ML-DFT-r2SCAN gives a (010)-oriented surface of Ge1 Ho1 Pd1 (Imm2, No. 44) a γ_surf of 1.53 J/m².

ML-DFT-r2SCAN gives a (110)-oriented surface of O5 Rh2 Si1 (Cmcm, No. 63) an ionization energy of 5.59 eV.

ML-DFT-r2SCAN predicts that SiO2/HfO2 (amorphous, oxide dipole layer with Be/V = 50/50) (remark: a learned potential made the glass; this method failed a lab check; the HfO2 is largely crystalline) has a change in threshold voltage of -0.007 V.

an ML model of the study of adsorption in HSE06+D4 (starting from r²SCAN's structures) gives a (001)-oriented surface of Mn13 Zr5 (Cmmm, No. 65) a ΔE_ads of H (HSE06-D4) of -1.11 eV.